Output of a DFT surrogate for materials that may not exist (not first-principles results).

ML-r2SCAN+rVV10 predicts that Ta$_{0.83}$Zr$_{0.12}$Si$_{0.05}$O$_x$ glass (remark: a learned potential made the glass) has a density of 7.06 g/cm^3.

ML-r2SCAN with hybrid band edges gives the interface between amorphous Tm$_{0.7}$Ta$_{0.3}$O$_{1.8}$ and 4H-SiC (remark: a learned potential made the glass; this method failed a lab check; 4f levels left out) a CBO (Tm$_{0.7}$Ta$_{0.3}$O$_{1.8}$ − 4H-SiC) of 0.35 eV.

ML-r2SCAN with hybrid band edges predicts that amorphous Ga2Zn2O5 on monolayer WS2 (remark: a learned potential made the glass; this method failed a lab check) has a CBO (Ga$_2$Zn$_2$O$_5$ − WS$_2$) of 0.06 eV.

ML-r²SCAN predicts that the (010) surface of Pd2O3 [P2/m] has an E$_{vac}$ − E$_F$ of 6.36 eV.

ML-r²SCAN gives GdAuGa$_2$ [Cmcm, #63] a predicted band gap E$_g$ of 0.00 eV.

ML-r²SCAN gives YPt2 on AlGaAs2(001) a specific interfacial energy of 0.37 J/m2.

ML-r²SCAN gives Tb4Rh2PdZn [R-3m] a formation energy per atom of -0.79 eV/atom.

ML-HSE06 gives Lu$_2$CaGeO$_6$ [P2$_1$/c, #14] a predicted band gap E$_g$ of 6.00 eV.

ML-r²SCAN predicts that CaIr2In7 [I4/mmm] has a Drude plasma frequency of 4.81 eV.

ML-r²SCAN gives the (103) FeCr$_2$Cu surface [P4/mmm, #123] an E$_{vac}$ − E$_F$ of 4.28 eV.

ML-r2SCAN with HSE06 band edges predicts that Nb5Te4 on InAlP2(001) (remark: this method failed a lab check) has a Φ$_{Bn}$ of 1.15 eV.

ML-r²SCAN predicts that the (100) Zr$_3$Cr$_2$Ni$_{30}$Sb$_{12}$ surface [P2/m, #10] has an E$_{vac}$ − E$_F$ of 4.46 eV.

ML-r²SCAN gives CeDyTe$_3$ [P2$_1$/m, #11] a formation energy per atom of -1.71 eV/atom.

ML-r²SCAN gives the (001) AgHgSi$_3$P$_5$ surface [C2, #5] an ionisation energy of 5.03 eV.

ML-r2SCAN+rVV10 gives Er$_4$PdHg [F$\bar{4}$3m, #216] a Drude plasma frequency of 1.47 eV.

ML-r2SCAN+rVV10 predicts that amorphous Si42In34Al12S12 oxide (remark: a learned potential made the glass) has a density of 3.88 g/cm^3.

ML-r2SCAN+rVV10 gives C$_{20}$H$_{14}$N$_4$ [P$\bar{1}$, #2] a hole effective mass m$_p$* of 4.8 mₑ.

ML-r²SCAN gives the (101) surface of Sc3Ga5 [I4/mmm] an E$_{vac}$ − E$_F$ of 4.16 eV.

ML-r2SCAN with HSE06's shift predicts that Al$_{0.46}$Si$_{0.25}$Hf$_{0.22}$Zr$_{0.07}$O$_x$ glass (remark: a learned potential made the glass; this method failed a lab check) has a predicted Tauc gap energy E$_T$ of 5.81 eV.

an ML model of the study of adsorption in HSE06+D4 (starting from r2SCAN+rVV10's structures) predicts that the (100) Lu$_3$Ag$_4$Ga$_4$ surface [Immm, #71] has an O* adsorption energy ΔE$_{ads}$ (hybrid DFT, HSE06+D4) of -2.50 eV.

ML-r²SCAN predicts that a (110)-oriented surface of Pd2TcGa [F-43m] has a γ$_{surf}$ of 1.44 J/m2.

an ML model of a dielectric-dependent hybrid + spin-orbit coupling predicts that the BaZr$_{0.5}$Sn$_{0.5}$O$_3$–PbSnO$_3$ heterointerface on a (001) LaScO$_3$ substrate (remark: this method failed a lab check) has a CBO (PbSnO$_3$ − BaZr$_{0.5}$Sn$_{0.5}$O$_3$) of -2.63 eV.

ML-r2SCAN+U gives the Mo_O + O_Mo antisite pair in ordered W$_{0.0625}$Mo$_{1.9375}$O$_3$ [R3, #146] (charge: 0) a defect formation energy E$_{form}$ of a closely spaced antisite pair of 7.75 eV.

ML-r2SCAN+U gives the (100) Ni$_3$CdV$_2$F$_{12}$ surface [Cmm2, #35] an ionisation energy of 5.54 eV.